Rough figures, taken from calculations and perturbed at random

A complex of substitutional Y on the Hf sublattice and Zr on the Hf site in monoclinic HfO2 [P21/c] was studied in approximate HSE06, where its transition level above valence band (+1/0) equals 0.8 eV.

A H_i interstitial beside a vacant silicon site in diamond cubic Si was studied in approximate HSE06, where its binding energy (positive if they attract) (v_Si(-1) + H_i(+1) → v_Si–H_i(0)) equals 2.27 eV.

Within approximate HSE06, interstitial F atoms in the -1 charge state in θ-Al2O3 is found to have a migration barrier (along [0 1 0]) of 0.89 eV.

Within approximate HSE06, the W-on-Hf substitution and the Zr monovacancy side by side in Hf0.5Zr0.5O2 in hafnia's polar orthorhombic form, with Hf and Zr in alternate (001) planes (remark: some electrons of W_Hf–v_Zr(-7) may be the host's own; W_Hf–v_Zr(-7) may not be converged; a level of W_Hf–v_Zr may be missing) is found to have a charge transition level (-4/-7) below the conduction band minimum of 0.08 eV.

S on the O site paired with substitutional Zr on the Si sublattice in alpha-quartz SiO2 [P3221] was studied in approximate HSE06 (remark: the host may rearrange around S_O–Zr_Si(+2)), where its location of ε(+2/+1) above the valence band edge equals 1.3 eV.

Cl at a site normally held by S paired with a single S vacancy at nearest-neighbour distance in zinc-blende ZnS was studied in approximate HSE06 (remark: the host may rearrange around Cl_S–v_S(0)), where its binding energy (positive if they attract) (Cl_S(+1) + v_S(-1) → Cl_S–v_S(0)) equals 0.69 eV.

The Mn_Ga-V_Ga complex in wurtzite GaN [P63mc] was studied in approximate HSE06, where its +2/+1 charge-state transition energy above the VBM equals 0.76 eV.

Within approximate HSE06, the Mg_Zn-W_In complex in InGaZnO4 [P2/m] (an ordered alloy) is found to have a pair binding energy at total charge +2 of 0.34 eV.

A complex of S in place of one O atom and S on the O site in wurtzite ZnO [P63mc] was studied in approximate HSE06 (remark: the host may rearrange around S_O(+2)), where its defect-pair binding energy for S_O(0) + S_O(+2) → S_O–S_O(+2) equals 0.81 eV.

Sulfur at a carbon site beside oxygen substituting for carbon in 4H-SiC [P63mc] was studied in approximate HSE06, where its E_B (neutral) equals 1.17 eV.

A nearest-neighbor pair of substitutional P on the Si sublattice and Mg on the Si site in beta-Si3N4 was studied in approximate HSE06, where its binding energy (positive if they attract) (Mg_Si(-2) + P_Si(-1) → Mg_Si–P_Si(-3)) equals -0.82 eV.

Within approximate HSE06, the nearest-neighbour pair of La at a site normally held by Zr and a single Y atom replacing Zr in zircon-type ZrSiO4 is found to have an energy of the -1/-2 transition below the conduction band bottom of 5.66 eV.

Within approximate HSE06, C on O's site next to interstitial H in monoclinic ZrO2 is found to have an energy lowering upon pairing, C_O(+2) + H_i(+1) → C_O–H_i(+3) of 1.08 eV.

Within approximate HSE06, the C_O-F_O pair in β-Ga2O3 is found to have a charge-conserving binding energy for C_O(0) + F_O(+1) → C_O–F_O(+1) of 0.1 eV.

A complex of Si substituting for Hf and Y on the Hf site in zircon-type HfSiO4 was studied in approximate HSE06, where its E_C − ε(0/-1) equals 6.01 eV.